Machine-learning estimates, not calculations

Compound; Symmetry; System; Functional; Remark; Result
tetragonal ZrO2; P42/nmc, No. 137; diffusion of interstitial S, -2 charge state; ML-r2SCAN; -; migration barrier 1.43 eV
HfO2; Pca21, No. 29; pair made of Hf-site Zr and an interstitial Cr atom (Zr_Hf–Cr_i); ML-predicted HSE06; -; Eb (positive = bound) for Zr_Hf[0] + Cr_i[-] -> (Zr_Hf–Cr_i)[-] 0.16 eV
2H-WSe2; P63/mmc; Al on W's site next to a vacancy of Se; estimated HSE06; -; Eb (positive = bound) for Al_W[3-] + V_Se[0] -> (Al_W–V_Se)[3-] 0.34 eV
bixbyite Sc2O3; Ia-3, No. 206; diffusion of interstitial Mn, +1 charge state; ML-estimated HSE06; -; migration barrier 1.18 eV
4H-SiC; P63mc, No. 186; pair made of C-site Be and Si-site Hf (Be_C–Hf_Si); ML-HSE06; -; Eb (positive = bound) for neutral defects 0.8 eV
MgO; Fm-3m; C on O's site next to Ga on Mg's site; surrogate HSE06; -; Eb (positive = bound) for Fermi level in the middle of the gap 1.36 eV
wurtzite BeO; -; Ag on Be's site next to Hf on Be's site; ML-HSE06; shallow levels aren't counted; (-/3-) thermodynamic transition level above the valence band edge 9.06 eV
AlN; -; pair made of Al-site Sc and Al-site W (Sc_Al–W_Al); surrogate HSE06; -; Eb (positive = bound) for Sc_Al[0] + W_Al[0] -> (Sc_Al–W_Al)[0] 0.24 eV
h-BN; P63/mmc; F on N's site next to Zn on B's site; ML-HSE06; -; Eb (positive = bound) for F_N[2+] + Zn_B[-] -> (F_N–Zn_B)[+] 4.25 eV
rhombohedral LaAlO3; -; pair made of La-site In and Al-site Ta (In_La–Ta_Al); ML-estimated HSE06; -; Eb (positive = bound) for neutral defects 0.34 eV
sphalerite (ZnS); -; pair made of Zn-site Fe and S-site Si (Fe_Zn–Si_S); estimated HSE06; -; Eb (positive = bound) for Fe_Zn[+] + Si_S[0] -> (Fe_Zn–Si_S)[+] 0.89 eV
bixbyite In2O3; Ia-3, No. 206; pair made of In-site Al and an interstitial Fe atom (Al_In–Fe_i); estimated HSE06; -; Eb (positive = bound) for Al_In[0] + Fe_i[3+] -> (Al_In–Fe_i)[3+] 0.6 eV